Provenance: each value below was estimated by a machine-learned model emulating the named method, and none was calculated or measured. Some random noise has been added.

Method: surrogate r2SCAN; property: dopant segregation energy (best interface site relative to the semiconductor interior, negative if the interface is preferred); structure: an extra W atom between lattice sites at the interface that Si(111) forms with YRh (remark: an idealized interface); value: -0.99 eV.
Density functional theory with surrogate r2SCAN puts the interfacial segregation energy (energy at the preferred interface site, taking the semiconductor interior as zero) for H at an interstitial site located at the Si(110)/V3Si (A15) boundary (remark: an idealized interface) at -1.21 eV.
Surrogate r2SCAN | an interface between ScCo and Si(110) containing Mg occupying one Si site (remark: an idealized interface) | minimum segregation energy (interface minus semiconductor interior, at the most favourable site) | -2.6 eV
Evaluating the segregation energy (best interface site versus semiconductor bulk, negative values favour pile-up) for Ge occupying one Si site at the junction of ErAu (relaxed from COD 1510124) and Si(111) (remark: an idealized interface) with surrogate r2SCAN gives about -0.05 eV.
[surrogate r2SCAN] The segregation energy per atom (most stable interface position minus a position inside the semiconductor) for Ni at an interstitial site at the interface between BaGe and Si(111) (remark: an idealized interface) is -0.8 eV.
In this work, the bulk-to-interface segregation energy for substitutional In at the interface that Ge(001) forms with Mo3Si (A15) (remark: an idealized interface) at the surrogate r2SCAN level is -0.96 eV.
For an interstitial W atom placed at the Na-on-Si(110) interface (remark: an idealized interface), we find the surrogate r2SCAN segregation energy (dopant energy at the best interface site minus that inside the semiconductor) to be -1.3 eV.
For W at an interstitial site at the interface of Si(001) with an overlayer of amorphous Tb2O3 (remark: an idealized interface; a learned potential made the glass), surrogate r2SCAN gives the segregation energy per dopant atom as -1.84 eV.
[surrogate r2SCAN] The interface segregation energy (referenced to the dopant inside the semiconductor, negative if the best interface site attracts it) for an extra N atom between lattice sites sitting between the V3B2 (relaxed from COD 1510850) film and the SiGe(001) surface (remark: an idealized interface) is -1.9 eV.
What does surrogate r2SCAN give for the bulk-to-interface transfer energy (dopant energy at the best interface site minus that in the semiconductor) of the Cu_i defect at the amorphous Tb2O3/Si(001) interface (remark: an idealized interface; a learned potential made the glass)? -1.3 eV.
Surrogate r2SCAN | one C atom in an interstitial position at the Ge(001) face beneath a layer of VNi2 (remark: an idealized interface) | segregation energy | -3.2 eV
